Machine-learning estimates for possibly hypothetical materials.

formula; symmetry; system; theory; surface energy γ [J/m²]
trigonal NaS (disodium disulfide); P-3m1, No. 164; (11-20) surface plane; ML-r2SCAN+D4; 0.39